Machine-learning estimates, not calculations

hexagonal Nb2AlC (10-10) deposited on orthorhombic potassium aurate (011) | estimated r²SCAN+rVV10 (remark: this method failed a lab check: work of separation) | interfacial work of separation: 2.25 J m⁻²
orthorhombic CaAg (001) deposited on cubic ytterbium (111) | estimated r²SCAN+rVV10 | interfacial work of separation: 1.47 J m⁻²
antiperovskite Ti3AlN (100) deposited on hexagonal hafnium (10-11) | estimated r²SCAN+rVV10 | interfacial work of separation: 3.77 J m⁻²
rhombohedral Sb2TeSe2 (0001) deposited on orthorhombic Ag2BaSnSe4 (010) | estimated r²SCAN+rVV10 | interfacial work of separation: 0.24 J m⁻²
cubic iridium (100) deposited on orthorhombic silver metasilicate (010) | estimated r²SCAN+rVV10 (remark: this method failed a lab check: work of separation) | interfacial work of separation: 2.29 J m⁻²
Pnma Co2Si(001) on Aea2 Si2CN4(100) | estimated r²SCAN+rVV10 (remark: this method failed a lab check: work of separation) | interfacial work of separation: 1.59 J m⁻²
hexagonal thulium (0001) deposited on cubic indium antimonide (110) | estimated r²SCAN+rVV10 (remark: this method failed a lab check: work of separation) | interfacial work of separation: 2.12 J m⁻²
interface between niobium (110) and N-terminated ε-TaN-type tantalum nitride (11−21) | estimated r²SCAN+rVV10 (remark: this method has passed no lab check, and failed one on pairs that react) | interfacial work of separation: 3.98 J m⁻²
P63/mmc NiAs(10-11) on I-42d CuInSe2(110) | estimated r²SCAN+rVV10 (remark: this method failed a lab check: work of separation) | interfacial work of separation: 1.29 J m⁻²
tetragonal Ta3B2 (111) deposited on hexagonal terbium (10-11) | estimated r²SCAN+rVV10 | interfacial work of separation: 3.72 J m⁻²
cubic HoTl (110) deposited on tetragonal BaNb4O6 (100) | estimated r²SCAN+rVV10 | interfacial work of separation: 2.56 J m⁻²
hexagonal ruthenium (0001) deposited on trigonal Ge2As2Te5 (0001) | estimated r²SCAN+rVV10 (remark: this method failed a lab check: work of separation) | interfacial work of separation: 1.98 J m⁻²